Crystal & Space group & Functional & Direct optical absorption onset E$_{onset}$ at 10 μm⁻¹ [eV] \\
\hline
MnGaO$_{3}$ & #2 & ML-r2SCAN+U shifted to the HSE06 gap & 3.86 \\